Properties predicted by machine learning (not calculations):

| crystal | symmetry | functional | formation enthalpy [eV atom⁻¹] |
|---|---|---|---|
| MnNi2B2Pt3W4 | P4mm | ML-DFT-r2SCAN | -0.2 |
| RbBiCr2O8 | Pnna | ML-DFT-r2SCAN | -1.8 |
| Sr2ZnBeTe4 | I-42m | ML-r2SCAN+rVV10 | -1.1 |
| ZrScCN | P4/mmm | ML-DFT-r2SCAN | -1.5 |
| TaNb6Al | Pmm2 | ML-DFT-r2SCAN | -0.1 |
| Ag2MnAlAs4 | I-42m | ML-DFT-r2SCAN | -0.1 |
| Sc4NiMn3 | P4/mmm | ML-DFT-r2SCAN | -0.1 |
| RbKZnSn | P2_1/m | ML-DFT-r2SCAN | -0.2 |
| ScPd5As | P4/mmm | ML-DFT-PBEsol | -0.7 |
| LiUO2(PrO3) | P2_1/c | ML-r2SCAN+rVV10 | -3.4 |
| GdBi4CrGe6Te15 | P3 | ML-r2SCAN+rVV10 | -0.3 |
| Sr4Ga2Co9Ni9 | P1 | ML-DFT-r2SCAN | 0.0 |